# Machine-learning estimates for possibly hypothetical materials (not first-principles results)

Compound; Space group; Method; Efficiency of an ideal solar cell 0.5 μm thick by direct absorption [%]
Ba3MnHf2O9; P-3m1, #164; ML-r2SCAN+U shifted to the HSE06 gap; 0
C4H6O2S2; P-1; ML-r2SCAN+rVV10 shifted to the HSE06 gap; 0
CaInF4; I4/mcm, #140; ML-r2SCAN+U shifted to the HSE06 gap; 0
CsB2Br7O6; P-1, #2; ML-r2SCAN shifted to the HSE06 gap; 3
Ag3Bi3TiSe8; R-3m; ML-r2SCAN+rVV10 shifted to the HSE06 gap; 22
MgInF5; C2/c, #15; ML-r2SCAN shifted to the HSE06 gap; 0
NaInOTe; I212121, #24; ML-r2SCAN+rVV10 shifted to the HSE06 gap; 19
Tl4HgF4; I4/m; ML-r2SCAN+rVV10 shifted to the HSE06 gap; 3